Neither calculated nor measured, every value below is a machine-learned model's estimate of what the named method would find. Some random noise has been added.

Going by ML-predicted HSE06, the binding energy Eb (energy released on pairing) for neutral defects for the (Cd_Ge–Ru_Ge) defect complex in zincblende Si0.5Ge0.5 (modeled as an ordered alloy) should be about 0.66 eV.
Modelling the vacancy–tantalum complex (V_Ge–Taᵢ) in zinc-blende SiGe (ordered alloy) with ML-predicted HSE06, one finds that the binding energy (positive if they attract) (between neutral defects) is 2.6 eV.
With the ML-predicted HSE06 functional, the capture energy (drop in energy on adding one neutral interstitial to the neutral cluster) for a cluster of two B substituted next to a vacancy in diamond-cubic Ge (Fd-3m) after capturing interstitial Na works out to 3.1 eV.
The binding energy (positive if they attract) (between neutral defects) for the Ag-Ru pair (Ag_i–Ru_i) in diamond cubic silicon, according to ML-predicted HSE06, is about 0.6 eV.
For reference, the ML-predicted HSE06 Eb for neutral pair from neutral constituents (energy released on pairing) for the B_i-Ag_Si complex in zinc-blende SiGe (F-43m, long-range-ordered alloy) is 3.1 eV.
In the case of the dopant-decorated vacancy P3GeV in silicon, the total neutral-cluster binding energy from ML-predicted HSE06 is 5.99 eV.
